1. CdH6C6N2O2 (P-1): ML-r2SCAN static dielectric constant κ 4.52
2. K₅OsO₆ (C2/m): ML-PBEsol+U static dielectric constant κ 14.1
3. Bi₃In₅S₁₂ (P1̄): ML-HSE06 static dielectric constant κ 44.2
4. BaCaHfSnGe₄O₁₄ (C2): ML-r2SCAN+U and HSE06 static dielectric constant κ 11.0
5. Ni₂SiO₆ (P3̄1m): ML-r2SCAN and HSE06 static dielectric constant κ 16.8
6. C₂H₃N₃S (P2₁/c): ML-r2SCAN static dielectric constant κ 4.50
7. ZnCr(PO₄)₂F₂ (P1̄): ML-r2SCAN+U and HSE06 static dielectric constant κ 12.3
8. cubic K₂MnF₆: ML-r2SCAN+U and HSE06 static dielectric constant κ 4.99
9. PdIn6Ga2O8 (Fm-3m): ML-r2SCAN static dielectric constant κ 14.5
10. YSnF7 (P21): ML-r2SCAN static dielectric constant κ 6.43
11. CuFeS2 (I-42d): ML-r2SCAN and HSE06 static dielectric constant κ 12.8
12. Ba4Hf3Mg6Se8S8 (P42/ncm): ML-r2SCAN static dielectric constant κ 20.7
13. Ba₂CrVO₆ (Fm3̄m): ML-r2SCAN+U, with HSE06's ε∞ static dielectric constant κ 45.9
14. Cu₂MgHfO₄ (P2/m): ML-r2SCAN+U static dielectric constant κ 11.8
15. Sr₈Hf₃Ti₃BeO₂₁ (P4mm): ML-r2SCAN static dielectric constant κ 58.2
16. AlGeF₇ (P2₁): ML-r2SCAN static dielectric constant κ 5.73
17. Gd₂O₂S (P3̄m1): ML-r2SCAN and HSE06 static dielectric constant κ 13.9
18. ordered SnGaTe₀.₅S₁.₅ (C2): ML-r2SCAN static dielectric constant κ 18.7
19. Al(OH)₂I·2H₂O (C2/c): ML-r2SCAN and r2SCAN+rVV10 static dielectric constant κ 5.05
20. HfGe₂O₆ (C2): ML-r2SCAN static dielectric constant κ 6.38
21. Al₂SnO₅ (Cm): ML-r2SCAN and HSE06 static dielectric constant κ 9.5
22. CsTi₃O(AsO₄)(As₂O₇)₂ (Cm): ML-r2SCAN static dielectric constant κ 13.7
23. Ca₆Zn₂HgSb₆ (P1): ML-r2SCAN static dielectric constant κ 23.0
24. SnGeIrO₆ (I4̄m2): ML-r2SCANh static dielectric constant κ 14.4
25. MnGaSbTe (R3m): ML-HSEsol static dielectric constant κ 11.8
26. SrZrSi₂O₇ (Cc): ML-r2SCAN static dielectric constant κ 10.9
27. Sr₂Cr₃GaP₄O₁₄ (R32): ML-r2SCAN static dielectric constant κ 10.8
28. CaGa2O4 (P21/c): ML-r2SCANh static dielectric constant κ 10.3
29. Ca10Al3Bi4P3O18 (P63/mmc): ML-r2SCAN static dielectric constant κ 13.6
30. NaLa₂(CO₃)₃F (P1): ML-r2SCAN static dielectric constant κ 10.4
31. BaBAsS₄ (Pnma): ML-r2SCAN and r2SCAN+rVV10 static dielectric constant κ 10.2
32. Ti4Ta2O13 (C2/c): ML-r2SCANh static dielectric constant κ 90